Predictions of a model fitted to DFT (not calculations).

Ba-site Pr (Pr_Ba) in BaPt₂S₃ (P4₁2₁2, No. 92) (growth conditions most conducive to defect formation) was studied in ML-r2SCAN with HSE06 band edges (remark: further charges may be stable), where its midgap formation energy equals 1.3 eV.
KLaF4 (Pnma) was studied in ML-r²SCAN, where its E_f equals -3.9 eV atom⁻¹.
Fm-3m HgF2(100) on Cmcm Sr3Sn2O7(100) was studied in ML-r2SCAN+rVV10 with HSE06 band edges, where its ΔEv (film relative to the substrate) equals -0.8 eV.
K₃RbCr₃Ag₉F₂₇ (P6/mmm, No. 191) was studied in ML-r²SCAN, where its bare plasma frequency ωpl equals 0.6 eV.
Within ML-r2SCAN+rVV10, Sr (111)/C-terminated WC (0001) (remark: this method failed a lab check) is found to have an ideal work of separation of 3.4 J/m².
Within ML-r2SCAN+D3, non-crystalline Se-Ge-Si-Te (16 at.% Ge, 12 at.% Si and 10 at.% Te, balance Se) (remark: a learned potential made the glass) is found to have a predicted band gap excluding tail states of 1.7 eV.
Mg₂BHO₄ (P2₁, No. 4) was studied in ML-r2SCANh, where its static dielectric constant equals 4.8.
the PbTiO₃/AgSbO₃ interface, (001) orientation, at the in-plane lattice constant of LSAT was studied in an ML model of a dielectric-dependent hybrid + SOC (remark: this method failed a lab check), where its ΔEc (second layer relative to the first layer) equals -1.9 eV.
La2Ir2Mg (C2/c) was studied in ML-r²SCAN, where its compression modulus equals 84 GPa.
The Cu–Sc exchange defect in Sc₃Cu (R3, No. 146) (charge: 0) was studied in ML-r²SCAN, where its swap energy ΔE_swap for two nearby atoms equals 1.3 eV.
Within ML-r²SCAN, ZrRh (Immm, No. 71) is found to have an electron-phonon resistivity at 300 K of 20 micro-ohm cm.
Vacancy-mediated Rh self-diffusion in Rh₆IrO₁₂ (R3̄, No. 148) (ion charge: 3, path: the easiest) was studied in ML-HSE06 on a learned potential's paths, where its migration energy equals 2.5 eV.